Approximate values from a learned model (not first-principles results).

Nb2Pt9Al [P4/mmm] by ML-r2SCAN => enthalpy of formation -0.65 eV atom⁻¹